Rough figures, taken from calculations and perturbed at random.

The approximate r2SCAN meta-GGA data give the charge-state transition level (+3/+2) referenced to the VBM for the Al<sub>Y</sub>–Si<sub>Y</sub> center in bixbyite yttrium sesquioxide (remark: the host may rearrange around Al_Y–Si_Y(+3)) as 0.04 eV.
The value we adopt for the approximate r2SCAN+rVV10 with HSE06 band edges n-type barrier height of P6/mmm TaB<sub>2</sub> (10-11) on a Fm-3m Na<sub>2</sub>O (110) substrate (remark: this method failed a lab check: a barrier's change between two metals on one substrate) is about 0.4 eV.
Approximate r2SCAN meta-GGA metastable charge-state transition level (-2/-3) referenced to the VBM for the Mg<sub>Hf</sub>–Sr<sub>Hf</sub> center in monoclinic hafnium(IV) oxide (P2<sub>1</sub>/c) (remark: the host may rearrange around Mg_Hf–Sr_Hf(-2)): about 1.08 eV.
If approximate HSE06 hybrid DFT is used for As<sub>C</sub> in cubic carbon (Fd-3m), the resulting charge-state transition level (+1/0) referenced to the VBM is 5.0 eV.
Density functional theory with approximate HSE06 hybrid DFT puts the metastable charge-state transition level (+1/0) under the CBM for the F<sub>O</sub>–V<sub>Zr</sub> center in zircon (ZrSiO<sub>4</sub>) (remark: the host may rearrange around F_O–v_Zr(+1)) at about 4.74 eV.
Applied to the junction between β-Ga<sub>1.5</sub>Al<sub>0.5</sub>O<sub>3</sub> and β-Ga<sub>0.5</sub>Al<sub>1.5</sub>O<sub>3</sub> on a (001) β-Al<sub>1.5</sub>Ga<sub>0.5</sub>O<sub>3</sub> substrate, approximate dielectric-dependent hybrid+SOC gives the conduction band step from the first layer to the second layer as 0.9 eV.
Density functional theory with approximate r2SCAN meta-GGA puts the highest transition-state energy among solute hops for N migration by the vacancy mechanism in Si (Fd-3m, diamond-cubic, on Si's site, paired with a vacancy of Si, charge -1, unpaired electrons: 2) at 3.10 eV.
For a system consisting of an interstitial copper atom at the interface of In<sub>0.5</sub>Ga<sub>0.5</sub>P grown on (001)-oriented GaAs (1.56×10¹⁴ cm⁻²), the approximate HSE06 hybrid DFT ΔE<sub>seg</sub> (GaAs bulk → interface) is -0.11 eV.
We consider migration of the argon interstitial in cubic indium monophosphide (F-43m, zinc-blende, neutral charge state), for which the approximate r2SCAN meta-GGA migration energy (E<sub>m</sub>) for three-dimensional transport is about 1.07 eV.
Modelling migration of the arsenic interstitial in tetragonal tin(IV) oxide (P4<sub>2</sub>/mnm, rutile, 5+ charge state) with approximate HSE06 hybrid DFT, one finds that the migration energy along [0 0 1] is 0.9 eV.
Note that the approximate r2SCAN meta-GGA Gibbs energy of GB segregation for Sr dissolved in Mo at 800 K is about -2.44 eV.
As for the Hf<sub>Si</sub>–O<sub>i</sub> center in α-quartz silicon(IV) oxide, the charge-state transition level (-1/-2) referenced to the VBM with approximate r2SCAN meta-GGA comes out at about 3.55 eV.
Turning to Pnma GeSe (100) deposited on P6<sub>3</sub>mc CdSe (11-20), the approximate r2SCAN+rVV10 with HSE06 band edges valence band step from the substrate to the film amounts to 1.3 eV.
The table lists the approximate r2SCAN (VASP, relaxed) energy change on segregation from the bulk for Sb for Si in plane 2 (site 3, with 2 Ti and 3 Si as neighbours) at a contact of amorphous Ti0.50Si0.50 on Si, sample 23 as -0.50 eV.
Using approximate HSE06 hybrid DFT, we find that the pairing energy for neutral defects (energy released on pairing) for the V<sub>C</sub>–V<sub>Si</sub> center in 3C-carborundum (remark: v_Si can rearrange into a lower defect) is about 4.5 eV.
